Estimates for ideal, clean interfaces

We ran estimated r²SCAN+rVV10 on I4/mcm V5Si3(101) on P6/mmm ThIr5(11-21) and found that its ideal work of separation (W_sep) is 5.82 J m⁻².